These calculated values have been blurred a little, so none is exact

[approximate HSE06] zinc-blende InP, Si substituting for In paired with Si on the In sublattice at nearest-neighbour distance: binding energy when E_F lies at mid-gap = -0.54 eV
[approximate HSE06] GeO2, interstitial Zn atoms [+2], rutile: energy barrier for diffusion (excluding formation) (along [0 0 1]) = 0.34 eV
[approximate HSE06] monoclinic HfO2, complex of F substituting for O and a Hf vacancy (remark: the host may rearrange around F_O–v_Hf(0); the host may rearrange around F_O–v_Hf(-1)): 0/-1 charge-state transition energy above the VBM = 1.4 eV
[approximate HSE06] Y2O3 in Ia-3, substitutional Zr on the Y sublattice diffusing with a Y vacancy [-2], bixbyite: migration barrier (in all three dimensions) = 3.46 eV
[approximate HSE06] cubic diamond (C), nearest-neighbor pair of substitutional Si on the C sublattice and As on the C site: defect-pair binding energy for As_C(+1) + Si_C(0) → As_C–Si_C(+1) = -2.03 eV
[approximate HSE06] wurtzite GaN in P63mc, nearest-neighbor pair of a V_N vacancy and magnesium substituting for gallium: binding energy associated with Mg_Ga(-1) + v_N(+3) → Mg_Ga–v_N(+2) = 1.25 eV
[approximate HSE06] ZnS in F-43m, B_i in charge state -1, zinc-blende: migration barrier (in all three dimensions) = 0.62 eV
[approximate HSE06] zinc-blende GaAs, Ga replacing an As atom beside a C atom occupying an As site: binding energy with the Fermi level at the conduction band's bottom = -0.26 eV
[approximate r2SCAN] La2O3, interstitially diffusing Hf, q = +4, hexagonal: migration energy (within the (0 0 1) plane) = 1.22 eV
[approximate HSE06] bixbyite In2O3, 1NN complex of H at an interstitial site with Mo substituting for In: transition level above valence band (+4/+3) = 1.31 eV
[approximate HSE06] monoclinic ZrO2, single O vacancy adjacent to Cl occupying one O site: position of the +3/+2 level above the VBM = 4.1 eV
[approximate r2SCAN] 3C-SiC, K(i), q = +1, unpaired electrons: 2 (remark: If the spin changes on the way, to 0 unpaired electrons, the barrier in r2SCAN could be as low as 1.42 eV; If the spin changes on the way, to 0 unpaired electrons, the barrier in HSE06 could be as low as 1.24 eV): energy barrier for diffusion (excluding formation) (in all three dimensions) = 1.31 eV
[approximate HSE06] Hf0.5Zr0.5O2 in hafnia's polar orthorhombic form, with Hf and Zr in alternate (001) planes, 1NN complex of La occupying one Hf site with La on the Hf sublattice (remark: the host may rearrange around La_Hf–La_Hf(+2); La_Hf–La_Hf can rearrange into a lower defect; the host may rearrange around La_Hf(+2)): binding energy at E_F = the host's own trapped hole's level = 0.35 eV
[approximate HSE06] rock-salt MgO, 0 state of diffusing Co interstitials, unpaired electrons: 1: diffusion barrier (in all three dimensions) = 0.92 eV
[approximate HSE06] c-Si, S on Si's site next to Se on Si's site: complex binding energy, S_Si(+1) + Se_Si(0) → S_Si–Se_Si(+1) = 1.96 eV
[approximate r2SCAN] bulk 2H-WS2, interstitially diffusing In with charge +1 (remark: r2SCAN's barrier changed by -0.28 eV from the smaller supercell to the larger, so it may not be converged in the cell's size): rate-limiting migration barrier (within the (0 0 1) plane) = 2.13 eV